Machine-learning estimates for possibly hypothetical materials (not first-principles results).

ML-r²SCAN run on film of crystalline V3ZrN4 on a-HfO2, with 7 O/nm² at the interface (remark: a learned potential made the glass; this method failed a lab check) finished: effective work function = 4.99 eV
ML-r²SCAN run on film of LaIr on a-SiO2 (remark: a learned potential made the glass; this method failed a lab check) finished: effective work function = 3.09 eV
ML-r²SCAN run on Sr3Ta on amorphous SiO2 (remark: a learned potential made the glass; this method failed a lab check) finished: effective work function = 2.88 eV
ML-r²SCAN run on largely disordered La3Ni on amorphous HfO2 with 4.5 O/nm² between them (remark: a learned potential made the glass; this method failed a lab check) finished: effective work function = 3.32 eV